| crystal | symmetry | theory | bulk modulus [GPa] |
|---|---|---|---|
| ZnCuCa2 | R3m, #160 | ML-r2SCAN+rVV10 | 29 |